Estimates for ideal, clean interfaces

crystal, theory, remark, work of separation [J/m²]
tetragonal ZrSiS(001)/SiO₂(001) [I4̄2d], surrogate r2SCAN+rVV10, this method failed a lab check: work of separation, 1.2